amorphous Hf41Zr39Al13Sc7 oxide
functional: ML-r2SCAN with HSE06's shift
remark: a learned potential made the glass; this method failed a lab check
predicted Tauc gap energy E_T: 5.29 eV

amorphous Mo56Si28Ti11Ge5 oxide
functional: ML-r2SCAN with HSE06's shift
remark: a learned potential made the glass; this method failed a lab check
predicted Tauc gap energy E_T: 4.11 eV

(Bi₂O₃)₀.₃₁₇(K₂O)₀.₃₀₉(HfO₂)₀.₃₇₄ glass
functional: ML-r2SCAN with HSE06's shift
remark: a learned potential made the glass; this method failed a lab check
predicted Tauc gap energy E_T: 3.36 eV

(SrO)₀.₅₁(TiO₂)₀.₄₉ glass
functional: ML-r2SCAN with HSE06's shift
remark: a learned potential made the glass; this method failed a lab check
predicted Tauc gap energy E_T: 4.70 eV

Zr₀.₆₄Al₀.₂₃Hf₀.₁₃O₁.₅₆₅N₀.₂₁₃ glass
functional: ML-r2SCAN with HSE06's shift
remark: a learned potential made the glass; this method failed a lab check
predicted Tauc gap energy E_T: 4.09 eV

Ga₁₇In₈Ge₂₂Te₅₃ glass
functional: ML-r2SCAN with HSE06's shift
remark: a learned potential made the glass; this method failed a lab check
predicted Tauc gap energy E_T: 0.64 eV

(HfO₂)₀.₇₉(SiO₂)₀.₁₄(ZrO₂)₀.₀₇ glass
functional: ML-r2SCAN with HSE06's shift
remark: a learned potential made the glass; this method failed a lab check
predicted Tauc gap energy E_T: 5.52 eV

Ca₂₂Ge₂₇Sb₂₉Te₂₂ glass
functional: ML-r2SCAN with HSE06's shift
remark: a learned potential made the glass; this method failed a lab check
predicted Tauc gap energy E_T: 0.77 eV

Si₀.₈₈Al₀.₁₂O₀.₂₇₇N₁.₁₀₉ glass
functional: ML-r2SCAN with HSE06's shift
remark: a learned potential made the glass; this method failed a lab check
predicted Tauc gap energy E_T: 4.79 eV

amorphous Zr94Ba6 oxide
functional: ML-r2SCAN with HSE06's shift
remark: a learned potential made the glass; this method failed a lab check
predicted Tauc gap energy E_T: 5.11 eV

(TiO₂)₀.₇₂(PbO)₀.₂₈ glass
functional: ML-r2SCAN with HSE06's shift
remark: a learned potential made the glass; this method failed a lab check
predicted Tauc gap energy E_T: 3.65 eV

(Al₂O₃)₀.₃₂₄(HfO₂)₀.₃₀₂(SiO₂)₀.₂₅₉(B₂O₃)₀.₁₁₅ glass
functional: ML-r2SCAN with HSE06's shift
remark: a learned potential made the glass; this method failed a lab check
predicted Tauc gap energy E_T: 6.10 eV

Ge₄₂Te₃₅Se₂₃ glass
functional: ML-r2SCAN with HSE06's shift
remark: a learned potential made the glass; this method failed a lab check
predicted Tauc gap energy E_T: 0.60 eV

(Al₂O₃)₀.₆₂₆(HfO₂)₀.₂₂₈(ZrO₂)₀.₁₄₆ glass
functional: ML-r2SCAN with HSE06's shift
remark: a learned potential made the glass; this method failed a lab check
predicted Tauc gap energy E_T: 5.71 eV

amorphous Ta34Hf30Zr26Ti10 oxide
functional: ML-r2SCAN with HSE06's shift
remark: a learned potential made the glass; this method failed a lab check
predicted Tauc gap energy E_T: 4.56 eV

(SiO₂)₀.₆₃₄(CaO)₀.₂₇₃(Y₂O₃)₀.₀₉₃ glass
functional: ML-r2SCAN with HSE06's shift
remark: a learned potential made the glass; this method failed a lab check
predicted Tauc gap energy E_T: 6.49 eV

(HfO₂)₀.₅₃(SiO₂)₀.₂₇(ZrO₂)₀.₂ glass
functional: ML-r2SCAN with HSE06's shift
remark: a learned potential made the glass; this method failed a lab check
predicted Tauc gap energy E_T: 5.52 eV

(Y₂O₃)₀.₄₂(ZrO₂)₀.₄₇₃(La₂O₃)₀.₁₀₇ glass
functional: ML-r2SCAN with HSE06's shift
remark: a learned potential made the glass; this method failed a lab check
predicted Tauc gap energy E_T: 5.27 eV

Sn₁₄Ge₃₉Se₄₇ glass
functional: ML-r2SCAN with HSE06's shift
remark: a learned potential made the glass; this method failed a lab check
predicted Tauc gap energy E_T: 0.72 eV

Ge₄₂Te₄₂Se₁₆ glass
functional: ML-r2SCAN with HSE06's shift
remark: a learned potential made the glass; this method failed a lab check
predicted Tauc gap energy E_T: 0.51 eV

amorphous Si56Ba20B13Cu11 oxide
functional: ML-r2SCAN with HSE06's shift
remark: a learned potential made the glass; this method failed a lab check
predicted Tauc gap energy E_T: 4.99 eV

(Al₂O₃)₀.₆₄₈(La₂O₃)₀.₂₅₇(SiO₂)₀.₀₉₅ glass
functional: ML-r2SCAN with HSE06's shift
remark: a learned potential made the glass; this method failed a lab check
predicted Tauc gap energy E_T: 6.15 eV

Se₄₀S₆₀ glass (at.%)
functional: ML-r2SCAN with HSE06's shift
remark: a learned potential made the glass; this method failed a lab check
predicted Tauc gap energy E_T: 1.96 eV

Si₀.₅₆Al₀.₄₄O₀.₈₅₃N₀.₆₁₈ glass
functional: ML-r2SCAN with HSE06's shift
remark: a learned potential made the glass; this method failed a lab check
predicted Tauc gap energy E_T: 5.22 eV